Estimated by a model fitted to DFT

[ML-estimated r2SCAN+rVV10] F-43m GaP(110) on Pnma SrIn2O4(001): work of separation = 1.13 J/m²
[ML-estimated r2SCAN+rVV10] CoAl2O4(100)/CaS(100) junction: work of separation = 1.51 J/m²
[ML-estimated r2SCAN+rVV10] Pm-3m RuAl(111) on P63mc BeO(11-20) (remark: this method failed a lab check: work of separation): work of separation = 1.12 J/m²
[ML-estimated r2SCAN+rVV10] Bi(0001) on ZrO2-ended BaZrO3(001) (cubic perovskite structure) (remark: this method failed a lab check: a work of adhesion's change between two substrates): work of separation = 0.45 J/m²
[ML-estimated r2SCAN+rVV10] Cmc21 Ag2GeS3(100) on Fm-3m LuN(100): work of separation = 0.76 J/m²
[ML-estimated r2SCAN+rVV10] P-1 Mg2V2O7(010) on I4/mmm Ba4Sb2O(101): work of separation = 0.9 J/m²
[ML-estimated r2SCAN+rVV10] InBi(001)/LiBr(100) junction (remark: this method failed a lab check: work of separation): work of separation = 0.21 J/m²
[ML-estimated r2SCAN+rVV10] ScNbO4(110)/InGaSb2(112) [zincblende (110)] junction: work of separation = 0.4 J/m²